The ML-estimated forbidden gap of Li₀.₉₇Na₀.₀₃FeP is usually quoted as 0.21 electron-volts.

The ML-estimated forbidden gap of RbZrSi₂AgS₇ is usually quoted as 2.1 electron-volts.

The ML-estimated forbidden gap of Ga0.3PbS2.7Tl4 is usually quoted as 1.3 electron-volts.

The ML-estimated forbidden gap of Sm₃Bi(SO)₃ is usually quoted as 2.0 electron-volts.

The ML-estimated forbidden gap of Ga₂Te₂S is usually quoted as 1.6 electron-volts.

The ML-estimated forbidden gap of ordered Mg₀.₅Zn₀.₅S is usually quoted as 4.2 electron-volts.

The ML-estimated forbidden gap of SmCaPO is usually quoted as 2.4 electron-volts.

The ML-estimated forbidden gap of CsEu₀.₈₅C₀.₁₅Cl₃ is usually quoted as 3.6 electron-volts.

The ML-estimated forbidden gap of KCuSn₀.₉Ge₀.₁Se₃ is usually quoted as 1.1 electron-volts.

The ML-estimated forbidden gap of MgLaAgTe₂Se is usually quoted as 1.6 electron-volts.

The ML-estimated forbidden gap of monoclinic ScC₃OBr₉H₆ [P2₁/c] is usually quoted as 3.1 electron-volts.

The ML-estimated forbidden gap of Zn₀.₉₈₆Sb₀.₁₀₃₆Te₀.₇₅₅As₀.₁₅₅₄ is usually quoted as 1.6 electron-volts.